Machine-learning estimates, not calculations

## wurtzite GaN, V<sub>N</sub>-Ga<sub>N</sub> complex
ML-hybrid DFT (HSE06) results
binding energy E<sub>b</sub> (Ga<sub>N</sub><sup>•</sup> + V<sub>N</sub><sup>•</sup> → (Ga<sub>N</sub>-V<sub>N</sub>)<sup>••</sup>, isolated defects minus complex): 0.51 eV

## wurtzite ZnO in P6<sub>3</sub>mc, F<sub>i</sub>-Br<sub>O</sub> complex
ML-estimated hybrid DFT (HSE06) results
remark: shallow levels aren't counted
transition level ε(0/+) measured from the VBM: 0.12 eV

## bixbyite In<sub>2</sub>O<sub>3</sub> in Ia-3, H<sub>i</sub>-As<sub>In</sub> complex
estimated hybrid DFT (HSE06) results
binding energy E<sub>b</sub> (As<sub>In</sub><sup>×</sup> + H<sub>i</sub><sup>•</sup> → (As<sub>In</sub>-H<sub>i</sub>)<sup>•</sup>, isolated defects minus complex): 0.76 eV

## monoclinic HfO<sub>2</sub>, Hf<sub>i</sub>-Se<sub>O</sub> complex
surrogate hybrid DFT (HSE06) results
binding energy E<sub>b</sub> (neutral pair from neutral constituents, isolated defects minus complex): 0.75 eV

## 2H-WS<sub>2</sub> in P6<sub>3</sub>/mmc, N<sub>i</sub>-La<sub>W</sub> complex
estimated hybrid DFT (HSE06) results
binding energy E<sub>b</sub> (La<sub>W</sub><sup>×</sup> + N<sub>i</sub><sup>•</sup> → (La<sub>W</sub>-N<sub>i</sub>)<sup>•</sup>, isolated defects minus complex): 0.99 eV

## cubic GaAs, F<sub>i</sub>-Cl<sub>As</sub> complex
estimated hybrid DFT (HSE06) results
remark: shallow levels aren't counted
transition level ε(-/+) measured from the VBM: 1.28 eV

## ordered Hf<sub>0.5</sub>Zr<sub>0.5</sub>O<sub>2</sub> in Pc, Ti<sub>Zr</sub>-Cd<sub>Zr</sub> complex, atomically ordered alloy
estimated hybrid DFT (HSE06) results
binding energy E<sub>b</sub> (Cd<sub>Zr</sub>′ + Ti<sub>Zr</sub><sup>×</sup> → (Cd<sub>Zr</sub>-Ti<sub>Zr</sub>)′, isolated defects minus complex): 0.27 eV

## InGaZnO4 in P2/m, S on O's site next to interstitial Fe, an ordered alloy
surrogate hybrid DFT (HSE06) results
binding energy E<sub>b</sub> (S<sub>O</sub><sup>••</sup> + Fe<sub>i</sub><sup>••</sup> → (S<sub>O</sub>-Fe<sub>i</sub>)<sup>••••</sup>, isolated defects minus complex): -0.67 eV

## anatase TiO<sub>2</sub> in I4<sub>1</sub>/amd, Zn diffusing interstitially, charge state +3
ML-estimated hybrid DFT (HSE06) results
migration barrier: 1.05 eV

## alpha-Al<sub>2</sub>O<sub>3</sub> in R-3c, N<sub>i</sub>-C<sub>O</sub> complex
surrogate hybrid DFT (HSE06) results
binding energy E<sub>b</sub> (E<sub>F</sub> at midgap, isolated defects minus complex): 2.05 eV

## zinc-blende InP in F-43m, Ti<sub>In</sub>-Ga<sub>In</sub> complex
ML-predicted hybrid DFT (HSE06) results
binding energy E<sub>b</sub> (neutral pair from neutral constituents, isolated defects minus complex): -0.03 eV

## zinc-blende AlAs in F-43m, interstitial Cu next to interstitial Li
ML-hybrid DFT (HSE06) results
remark: shallow levels aren't counted
transition level ε(0/2+) measured from the VBM: 1.48 eV

## diamond-cubic C in Fd-3m, Al diffusing interstitially, charge state -1
ML-DFT (r2SCAN) results
migration barrier: 3.3 eV

## wurtzite AlN in P6<sub>3</sub>mc, I diffusing interstitially, charge state -1
surrogate DFT (r2SCAN) results
migration barrier: 1.29 eV

## zircon-type HfSiO<sub>4</sub>, La<sub>Hf</sub>-Ba<sub>Hf</sub> complex
ML-hybrid DFT (HSE06) results
binding energy E<sub>b</sub> (Ba<sub>Hf</sub><sup>•</sup> + La<sub>Hf</sub><sup>•</sup> → (Ba<sub>Hf</sub>-La<sub>Hf</sub>)<sup>••</sup>, isolated defects minus complex): -0.16 eV

## diamond cubic Si in Fd-3m, Nb on Si's site next to interstitial Cu
ML-predicted hybrid DFT (HSE06) results
remark: shallow levels aren't counted
transition level ε(+/2+) measured down from the CBM: 0.65 eV

## hexagonal La<sub>2</sub>O<sub>3</sub>, Si<sub>La</sub>-Cl<sub>O</sub> complex
ML-predicted hybrid DFT (HSE06) results
binding energy E<sub>b</sub> (neutral pair from neutral constituents, isolated defects minus complex): 1.43 eV

## SnO in P4/nmm, Sb migration by the interstitial mechanism, tetragonal, charge +5
surrogate DFT (r2SCAN) results
migration barrier: 1.52 eV

## monoclinic ZrO<sub>2</sub> in P2<sub>1</sub>/c, K<sub>i</sub>-Sr<sub>Zr</sub> complex
surrogate hybrid DFT (HSE06) results
binding energy E<sub>b</sub> (Sr<sub>Zr</sub><sup>×</sup> + K<sub>i</sub><sup>•</sup> → (Sr<sub>Zr</sub>-K<sub>i</sub>)<sup>•</sup>, isolated defects minus complex): 0.42 eV

## cuprite Cu<sub>2</sub>O, S<sub>O</sub>-N<sub>O</sub> complex
surrogate hybrid DFT (HSE06) results
binding energy E<sub>b</sub> (neutral pair from neutral constituents, isolated defects minus complex): 0.2 eV

## rutile GeO<sub>2</sub>, Zr<sub>Ge</sub>-C<sub>O</sub> complex
estimated hybrid DFT (HSE06) results
binding energy E<sub>b</sub> (E<sub>F</sub> at the VBM, isolated defects minus complex): 0.24 eV

## β-Si<sub>3</sub>N<sub>4</sub> in P6<sub>3</sub>/m, H<sub>i</sub>-Be<sub>Si</sub> complex
ML-predicted hybrid DFT (HSE06) results
remark: shallow levels aren't counted
transition level ε(-/0) measured from the VBM: 0.49 eV

## hexagonal BN in P6<sub>3</sub>/mmc, Cr diffusing interstitially, charge state +1
ML-estimated DFT (r2SCAN) results
migration barrier: 0.35 eV

## β-Ga2O3 in C2/m, C on O's site next to Mo on Ga's site
surrogate hybrid DFT (HSE06) results
remark: shallow levels aren't counted
transition level ε(0/+) measured down from the CBM: 1.28 eV